Neural-network predictions for real and hypothetical materials

ML-r²SCAN run on RaBeO2 (space group R3) finished: electronic permittivity by r2SCAN = 3.43
ML-r²SCAN run on KNbSe3 (space group R32) finished: estimated band gap = 0.33 eV
ML-r²SCAN run on U2Co3B5 (space group Ibam) finished: shear modulus = 136 GPa
ML-r²SCAN run on Ba in Mo at 400 K finished: free energy of segregation to grain boundaries = -2.55 eV
ML-r²SCAN+rVV10 run on Ru(0001) on MoO3(100) (molybdite structure) (remark: this method failed a lab check) finished: work of separation = 1.30 J/m²
ML-r²SCAN run on Ba2IrH6 (space group Fm-3m), (331) surface finished: work function = 1.95 eV
ML-r²SCAN run on Ag2BiInS4 (space group Pmn21) finished: mean electron effective mass = 0.55 m_e
ML-r²SCAN+D4 run on Yb2As4PtS6 (space group P2/m) finished: estimated band gap = 0.00 eV
ML-r²SCAN+rVV10 with HSE06 band edges run on Ta2GaC (0001) [P63/mmc] on top of MgSe (100) [Fm-3m] (remark: this method failed a lab check) finished: electron barrier = -0.29 eV
ML-HSE run on Mg3VO4 (space group Cmmm), (100) surface, from the bulk band edges finished: ionization energy = 2.80 eV
ML-r²SCAN+rVV10 with HSE06 band edges run on Cu3TaS4 (100) [P-43m]/SrTe (100) [Fm-3m] stack finished: valence offset (film less substrate) = -1.15 eV
ML-HSE run on Cs3RbCd2Pb2 (space group I-42m) finished: estimated band gap = 0.57 eV
ML-r²SCAN with HSE06 band edges run on Na5YW4O16 (space group I41/a), W-on-Y antisite (WY) (remark: further charges may be stable) finished: transition level above valence band (0/-1) = 5.46 eV
ML-r²SCAN with HSE06's shift run on amorphous Ge0.38Si0.36Te0.26 (remark: a learned potential made the glass; this method failed a lab check) finished: estimated Tauc gap = 0.63 eV
ML-r²SCAN+U and HSE06 run on Y8W11O46 (space group P2) finished: electronic permittivity = 3.57
ML-r²SCAN with HSE06 band edges run on indium arsenide (space group F-43m), Se atom occupying an As lattice site (SeAs) (remark: further charges may be stable) finished: transition level above valence band (0/-1) = 0.94 eV
ML-r²SCAN run on Hf4B11 (space group P6/mmm) finished: shear modulus = 217 GPa
ML-r²SCAN run on Bi2Pu3O8(TeO3)2 (space group P-1) finished: hole mass = 10.7 m_e
ML-r²SCAN with hybrid band edges run on amorphous Ti0.6Hf0.4O2 on SiGe3 (remark: a learned potential made the glass; this method failed a lab check) finished: electron barrier = 1.11 eV
ML-r²SCAN+rVV10 run on C6H5O2As (space group P-1) (remark: without LO-TO splitting) finished: highest zone-center phonon frequency = 3244 cm-1
ML-HSE run on Cs2SrHgCl6 (space group Fm-3m) finished: estimated band gap = 4.09 eV
ML-r²SCAN run on YPd2Cu3 (space group P6/mmm) finished: bulk modulus = 137 GPa
ML-r²SCAN+rVV10 with HSE06 band edges run on Mg3Se2O (space group Cc), Fe atom occupying a Mg lattice site (FeMg) (remark: further charges may be stable) finished: transition level above valence band (0/-1) = 3.67 eV
ML-r²SCAN run on Re4CuNb4 (space group I4/mmm) finished: plasma frequency = 4.29 eV
ML-r²SCAN+rVV10 run on amorphous Nb54Ti33Fe7Se6 oxide (remark: a learned potential made the glass) finished: Young's modulus = 80 GPa
ML-r²SCAN+U run on Sr4Ni4SeOF12 (space group P1) finished: hole mass = 4.9 m_e
ML-HSE06 with spin-orbit coupling where it matters, over all directions run on La2BN3 (space group C2/c) finished: mean electron effective mass = 0.83 m_e
ML-r²SCAN and r²SCAN+rVV10 run on Be13Zn2Cd2Te8S8 (space group C2) finished: electronic permittivity = 6.31
ML-HSE06 + spin-orbit coupling run on Hg0.5Zn0.5Se0.5Te0.5/In0.25Al0.75As0.6875Sb0.3125 on InP(001) (remark: this method failed a lab check) finished: hole barrier from the first layer into the second = 0.02 eV
ML-r²SCAN+rVV10 with HSE06 band edges run on Zn3Te2S (space group Cc), Te on Zn's site, in the growth that favours it most (remark: further charges may be stable) finished: formation energy with Fermi level in mid gap = 2.19 eV
ML-r²SCAN with hybrid band edges run on a-Ca2In2O5 deposited on Si (remark: a learned potential made the glass; this method failed a lab check) finished: electron barrier = -0.41 eV
ML-r²SCAN run on Ba2CaMg (space group P4mm) finished: plasma energy in r2SCAN = 2.32 eV